According to ML-r2SCAN+U, Cs2CrO4 (space group C2/m) (at 300 K) has an isotopically pure lattice thermal conductivity of 0.72 W/m·K. At the ML-r2SCAN+rVV10 level, Na2WSe4 (space group I-42m) (at 300 K) shows an isotopically pure lattice thermal conductivity of 0.56 W/m·K. According to ML-r2SCAN+U, TaCoSe3O10 (space group Cm) (at 300 K) has an isotopically pure lattice thermal conductivity of 1.68 W/m·K. According to ML-r2SCAN+rVV10, SrMgTe2 (space group C2221) (temperature: 300) has a direction-averaged phonon thermal conductivity of the isotopically pure crystal at 300 K from the Boltzmann transport equation with r2SCAN of 1.01 W/m·K. At the ML-r2SCAN+rVV10 level, CaCd2ZnTe4 (space group I-4) (at 300 K) shows an isotopically pure lattice thermal conductivity of 1.31 W/m·K. According to ML-r2SCAN+rVV10, C16H14N2O3S (space group P-1) has a direction-averaged phonon thermal conductivity of the isotopically pure crystal at 300 K from the Boltzmann transport equation with r2SCAN of 1.57 W/m·K. According to ML-r2SCAN+rVV10, CaAgAs (space group P4/nmm) has a direction-averaged phonon thermal conductivity of the isotopically pure crystal at 300 K from the Boltzmann transport equation with r2SCAN of 1.36 W/m·K. At the ML-r2SCAN+U level, V4Co2RuO13 (space group P212121) (at 300 K) shows an isotopically pure lattice thermal conductivity of 4.8 W/m·K. At the ML-r2SCAN+rVV10 level, Sc3Ga6Sb3Te14 (space group P1) shows a direction-averaged phonon thermal conductivity of the isotopically pure crystal at 300 K from the Boltzmann transport equation with r2SCAN of 1.74 W/m·K. At the ML-r2SCAN level, RbVO(P2O7) (space group P21/c) (temperature: 300) shows a direction-averaged phonon thermal conductivity of the isotopically pure crystal at 300 K from the Boltzmann transport equation with r2SCAN of 1.15 W/m·K. At the ML-r2SCAN+rVV10 level, Ca2CdP2 (space group Cmc21) (at 300 K) shows an isotopically pure lattice thermal conductivity of 2.65 W/m·K. At the ML-r2SCAN+rVV10 level, Sc2In2Te3O3 (space group C2/c) shows a direction-averaged phonon thermal conductivity of the isotopically pure crystal at 300 K from the Boltzmann transport equation with r2SCAN of 2.25 W/m·K. At the ML-r2SCAN+U level, NiMo2O7 (space group P21) (at 300 K) shows an isotopically pure lattice thermal conductivity of 1.44 W/m·K. At the ML-r2SCAN level, Mg9V2Ir4O21 (space group Fmmm) (at 300 K) shows an isotopically pure lattice thermal conductivity of 11.3 W/m·K. At the ML-r2SCAN level, MgAlON (space group Pmc21) shows a direction-averaged phonon thermal conductivity of the isotopically pure crystal at 300 K from the Boltzmann transport equation with r2SCAN of 66 W/m·K. According to ML-r2SCAN+rVV10, CsTbCdSe3 (space group Cmcm) (temperature: 300) has a direction-averaged phonon thermal conductivity of the isotopically pure crystal at 300 K from the Boltzmann transport equation with r2SCAN of 1.27 W/m·K. At the ML-r2SCAN+U level, orthorhombic TbCrO3 (at 300 K) shows an isotopically pure lattice thermal conductivity of 9.6 W/m·K. At the ML-r2SCAN level, YBiHf2O7 (space group P3121) (temperature: 300) shows a direction-averaged phonon thermal conductivity of the isotopically pure crystal at 300 K from the Boltzmann transport equation with r2SCAN of 1.30 W/m·K. According to ML-r2SCAN+rVV10, Na2HfSi4S4 (space group P63/m) (at 300 K) has an isotopically pure lattice thermal conductivity of 2.09 W/m·K. According to ML-r2SCAN+rVV10, KLuCdTe3 (space group Cmcm) has a direction-averaged phonon thermal conductivity of the isotopically pure crystal at 300 K from the Boltzmann transport equation with r2SCAN of 1.02 W/m·K. According to ML-r2SCAN+U, KFeP2O7 (space group P21/c) (at 300 K) has an isotopically pure lattice thermal conductivity of 1.69 W/m·K. According to ML-r2SCAN+rVV10, Rb6I5Br (space group C2/m) (at 300 K) has an isotopically pure lattice thermal conductivity of 0.73 W/m·K. At the ML-r2SCAN+U level, FeIn(LaO3)2 (space group R-3) (at 300 K) shows an isotopically pure lattice thermal conductivity of 2.34 W/m·K. At the ML-r2SCAN level, Gd2HfO5 (space group Cmcm) (at 300 K) shows an isotopically pure lattice thermal conductivity of 8.9 W/m·K.